# Machine-learning estimates

LaMg11Hg in C2/m
functional: ML-r2SCAN
T_vis of a 10 nm film: 19.9 %

Sr6Sc2Ti4Al19Pt3 in C2
functional: ML-r2SCAN
T_vis of a 10 nm film: 23.0 %

CaMgRu in Imma
functional: ML-r2SCAN
T_vis of a 10 nm film: 27.3 %

Ag2Al3 in P4/m
functional: ML-r2SCAN
T_vis of a 10 nm film: 14.1 %

La2PdIn3 in Fmmm
functional: ML-r2SCAN
T_vis of a 10 nm film: 29.9 %

Al8CdIrPd6 in R3m
functional: ML-r2SCAN
T_vis of a 10 nm film: 45.1 %

Sc2SnTe in R3m
functional: ML-r2SCAN
T_vis of a 10 nm film: 30.7 %

Zr8TaSi2Ag4B8 in P4/mmm
functional: ML-r2SCAN
T_vis of a 10 nm film: 25.3 %